Q: What does ML-r²SCANh give for InRbSiO4 (R-3)?
A: The estimated band-gap energy is 4.48 eV.